Estimates from a network trained on simulations for real and hypothetical materials:

formula; theory; valence offset (film less substrate) [eV]
cubic ZnS (110)/cubic CdS (100) interface; ML-r2SCAN+rVV10 with HSE06 band edges; -0.01
YNiSb (110)/SrO (100) interface; ML-r2SCAN+rVV10 with HSE06 band edges; 3.44
SrZnO2 (001)/hexagonal MoTe2 (0001) interface; ML-r2SCAN+rVV10 with HSE06 band edges; -1.38
Fm-3m PbS(100) on Pnma Ca2SiO4(100); ML-r2SCAN+rVV10 with HSE06 band edges; 2.85
Sr3SiO5 (110)/SrCO3 (100) interface, fit 2; ML-r2SCAN+rVV10 with HSE06 band edges; 1.96
CeO2 (111)/Si (100) interface; ML-r2SCAN+rVV10 with HSE06 band edges; -2.11
Cs2Se3 (110)/TiO2 (101) (I41/amd) interface; ML-r2SCAN+rVV10 with HSE06 band edges; 2.87
ScAlN2 (110) [wurtzite (10-10)]/ZnO (10-10) interface, fit 2; ML-r2SCAN+rVV10 with HSE06 band edges; 0.83